Output of a DFT surrogate for real and hypothetical materials (not simulated directly).

| Crystal | Space group | Case | Functional | Remark | Result |
|---|---|---|---|---|---|
| Ca2TiRh3Ge4 | P-4m2 | - | ML-r2SCAN meta-GGA | - | 550 nm reflectance 54 % |
| Cu3Ag | R-3m | - | ML-r2SCAN meta-GGA | - | largest principal plasma frequency 9.0 eV |
| non-crystalline Ag0.32Ge0.28S0.4 | - | - | ML-r2SCAN+rVV10 | a learned potential made the glass | bond length averaged over all bonds 2.56 angstrom |
| Mg5RhPd4 | P4/mmm | - | ML-r2SCAN meta-GGA | - | ρλ along the most favorable axis 13 ×10⁻¹⁶ Ω m² |
| Y2MgSe4 | R-3m | at 300 K | ML-r2SCAN+rVV10 | - | percentage of lattice thermal conductivity from wave-like tunnelling 2 |
| Gd3Si2O8Cl | Pnma | - | ML-r2SCAN meta-GGA | - | mean vibrational frequency 397 1/cm |
| Na6ZnCl8 | Fm-3m | - | ML-r2SCAN + SOC | - | valence-band spin splitting 0.0 meV |
| C15H13BrN4O2 | P-1 | - | ML-r2SCAN + SOC | - | conduction band spin splitting parameter αc 0.000 eV Å |
| ordered LaGa0.5In0.5 | P4/mmm | - | ML-r2SCAN meta-GGA | - | 550 nm reflectance 62 % |
| SrTa2S3O3 | P1 | (011) surface, from the bulk band edges | ML-HSE06 hybrid DFT | - | conduction band minimum below the vacuum level 4.4 eV |
| Ba2Cu2Sn | C2/c | - | ML-r2SCAN meta-GGA | - | interband contribution to ε2 at 2 eV 16 |
| TaNb2TiN | P4/mmm | - | ML-r2SCAN meta-GGA | - | interband contribution to ε2 at 1.25 eV 34 |
| CrMnPd14 | R-3 | - | ML-r2SCAN meta-GGA | - | predicted energy gap including spin-orbit interaction 0.0 eV |
| La3GeZn8 | R-3m | - | ML-r2SCAN meta-GGA | - | elastic constant C44 29 GPa |
| BaIn2Se4 | P4/nbm | at 300 K | ML-r2SCAN+rVV10 | - | median vg (heat carriers) 1.6 km/s |
| Zn2LaNbO6 | R3 | - | ML-r2SCAN meta-GGA | - | vibrational Helmholtz free energy at 100 K 55 meV per atom |
| Ga2TiIn | Pmma | - | ML-r2SCAN meta-GGA | - | modulus of elasticity in tension 130 GPa |
| ScAlRhIn3 | Pmma | - | ML-r2SCAN meta-GGA | - | hyperbolic bandwidth 0.00 eV |
| Ta4NiPd3Pt2 | I4/mmm | - | ML-r2SCAN meta-GGA | - | density of states at the Fermi energy including spin-orbit interaction 0.54 per eV per atom |
| Ba2Ra4Ca3O9 | Pmm2 | - | ML-r2SCAN + SOC | - | conduction-electron spin splitting 0 meV |
| TaVSbTe6 | P2 | - | ML-r2SCAN+rVV10 | - | interband contribution to ε2 at 0.75 eV 15 |
| ZrFe3Cu2MoO9 | R3 | - | ML-r2SCAN+U | - | predicted hydrostatic deformation potential of the gap (dE_g/dlnV) 0.3 eV |
| MoOH4 | P63mc | - | ML-r2SCAN+rVV10 | - | specific heat at constant volume at 298 K 0.58 J g⁻¹ K⁻¹ |
| Ag2Se5 | C2/m | - | ML-r2SCAN+rVV10 | - | cohesive energy with SOC 2.8 eV atom⁻¹ |